Crystal  Space group  Functional  ΔH_f [eV/atom]
tetragonal Sr₂In₄Co₃Pt₂₅Rh  P4mm  ML-r2SCAN  -0.4
Sc3Ir2In3  P-62m  ML-r2SCAN+rVV10  -0.8
rhombohedral YCu₃Ag₁₅O₁₂  R3̄m  ML-r2SCAN  -0.5
orthorhombic Si₃Ge₃Cl₆O₁₀  Immm  ML-r2SCAN+rVV10  -2.0